{"compound": "orthorhombic Ga2SiO5", "space_group": "Pnma, no. 62", "method": "ML-r2SCAN+SOC", "coefficient α of the linear-in-k spin splitting in the conduction band [eV Å]": 0.0000}
{"compound": "LiBO2", "space_group": "P21", "method": "ML-r2SCAN+SOC", "coefficient α of the linear-in-k spin splitting in the conduction band [eV Å]": 0.0558}
{"compound": "monoclinic In2Ag2Te3S", "space_group": "C2, no. 5", "method": "ML-r2SCAN+SOC", "coefficient α of the linear-in-k spin splitting in the conduction band [eV Å]": 0.7550}
{"compound": "tetragonal InZn2Al3LiNa3Te10", "space_group": "I4/mcm, no. 140", "method": "ML-r2SCAN+SOC", "coefficient α of the linear-in-k spin splitting in the conduction band [eV Å]": 0.0000}